Estimates, from a fitted model

For each compound: ML-estimated band gap E_g [eV]; ML-estimated formation enthalpy [eV/atom]; ML-estimated melting point [K]; ML-estimated total thermal conductivity [W/(m K)]; ML-estimated Debye temperature [K]
SrSm2O4: 5.0 -3.58 2357 2.0 385
Sn0.92Ti0.08Si3S4: 1.5 -0.57 994 1.6 289
Na0.96Sr0.04Br: 6.9 -1.89 992 2.0 217
AlAs0.72Sb0.28: 1.7 -0.49 1630 22 358
Na3TlS2: 2.4 -0.99 941 1.2 219
Bi0.46S0.69Sb1.54Se2.31: 1.0 -0.27 863 0.62 180
Mg1.5Zn0.5Tb3Sb3O14: 4.4 -2.72 1880 2.2 477
GaSr3S4Cl: 3.7 -2.09 1586 1.2 274
RbGeCl2.96I0.04 [P21/m]: 3.7 -1.48 499 0.58 154
BiTe0.6Se0.4Br: 0.78 -0.47 777 0.58 136
AgK3TeSe9: 1.8 -0.54 740 0.47 162
Ag0.99Cu0.01CrSe2: 0.51 -0.53 1220 0.52 172
YPdBi0.95In0.05: 0.10 -1.01 1614 2.2 233
GeO0.06Te0.94: 0.64 -0.24 839 1.4 211
PbAg2HfSe4: 1.0 -0.70 1187 0.42 156
Fe0.75In0.25O2H: 2.1 -1.47 1193 4.9 527
Ag3Zn2Al3S8: 3.2 -0.94 1352 0.9 287
DyTlSTe: 1.4 -1.40 1504 1.0 174
Tl2Si2Se5: 2.0 -0.53 821 0.64 139
Mg1.5Zn0.5Si: 0.77 -0.20 1190 5.0 513
Na2Os0.92Ru0.08O4 [P-62m]: 0.9 -1.55 1007 2.6 325
AgGaSe6Sn2 [Fdd2]: 1.6 -0.46 921 0.54 178
LaBTeO5: 4.3 -2.56 1503 2.2 361
BiInSr2O5 [Cmc21]: 3.1 -2.26 1661 1.5 325
BaKGa5O9: 4.3 -2.39 1791 2.9 380
As1.4Sb0.6Ni3S8: 1.2 -0.35 978 2.4 281
Fe0.17Hf0.3Zr0.7S2: 0.75 -1.68 1651 1.8 294
SiHg2O4: 3.3 -1.60 1035 2.4 227
PdNa2S2 [Cmc21]: 1.5 -0.97 1032 2.0 270
Nd0.08La0.92Cl3: 6.7 -2.78 1090 1.1 235
ZnMgSiO4: 6.3 -2.83 1796 4.1 559
Cu6AsO5I: 1.9 -0.75 1169 1.1 259